All results below come from a machine-learned surrogate that estimates what the named method would give; none is a calculation or measurement. Some random noise has been added.

The ML-r2SCAN+rVV10 relaxed adhesion energy (work per area to split the interface, minimized over which surface keeps the impurity) for the Ni(111)/fluorite-structured BaF2(111) stack with 7.6 atoms of Zr per square nanometre between the layers (remark: this method failed a lab check: a work of adhesion's change between two substrates) is about 1.2 J/m^2.
The segregation energy (dopant energy at the best interface site minus that inside the semiconductor) obtained with ML-r2SCAN for NbSi2 on SiGe(100) with interstitial vanadium at the interface (remark: an idealized interface) is about -2.2 eV.
Turning to an Ag dopant on a Ge site complexed with a B dopant on a Ge site in zinc-blende SiGe (long-range-ordered alloy), the ML-HSE06 association energy (neutral pair from neutral constituents, positive if bound) amounts to about 0.3 eV.
Modelling Be at a site normally held by Ge at the junction of C49-TiSi2 (C49) and Ge(100) (remark: an idealized interface) with ML-r2SCAN, one finds that the segregation energy is about -0.82 eV.
In ML-r2SCAN, the segregation energy (minimum dopant energy over interface sites minus its energy within the semiconductor) associated with Mg on a host lattice site located at the Si(111)/LaNi3 (relaxed from COD 1539220) boundary (remark: an idealized interface) is about -3.29 eV.
Within the ML-r2SCAN approximation, the segregation energy (best interface site versus semiconductor bulk, negative values favour pile-up) for Yb on Ge(110) with the F_i defect at the interface (remark: an idealized interface) takes the value -3.3 eV.
The ML-HSE06 value of the E_bind (positive if bound) for neutral pair from neutral constituents for As on O's site next to Ti on Zr's site in HfZrO4 (Pc, an ordered alloy) is about 1.1 eV.
Property: interfacial segregation energy (energy at the preferred interface site, taking the semiconductor interior as zero); system: an extra O atom between lattice sites at the plane of contact between Sb and SiGe(100) (remark: an idealized interface); ML-r2SCAN value: -0.26 eV.
If you need the binding energy E_b for neutral defects (isolated defects minus complex) for a Na–Fe defect pair (Na_Be–Feᵢ) in wurtzite BeO, ML-HSE06 gives 7.4 eV.
Going by ML-r2SCAN+rVV10, the film-substrate work of separation (including relaxation, with the impurity remaining on the surface where it is more stable) for Pt(111)/scheelite-structured SrMoO4(001) with an amount of Mg equivalent to 1/4 ML between film and substrate (remark: this method failed a lab check: a work of adhesion's change between two substrates) should be about 1.19 J/m^2.
When the S–Al complex (S_O–Al_i) in cubic yttrium oxide is treated with ML-HSE06, the binding energy Eb (neutral defects, energy cost of separating the pair) is -0.22 eV.
When a vacancy of As next to interstitial S in cubic BAs (F-43m) is treated with ML-HSE06, the complex binding energy (isolated defects minus complex) for neutral defects is 7.63 eV.
The relaxed separation work (lower of the values for leaving the impurity on the film or on the substrate) for Ru(0001) on zircon-structured YVO4(100) with 0.14 ML of Ti trapped beneath the film (remark: not checked against measurements), according to ML-r2SCAN, is about 1.2 J/m^2.
The ML-r2SCAN result for the segregation energy per dopant atom of Co at an interstitial site placed at the Mo3Si (A15)-on-Si(110) interface (remark: an idealized interface) is -2.81 eV.
Going by ML-r2SCAN, the bulk-to-interface transfer energy (dopant energy at the best interface site minus that in the semiconductor) for a single Ag interstitial at the interface of La on Si(111) (remark: an idealized interface) should be -3.2 eV.
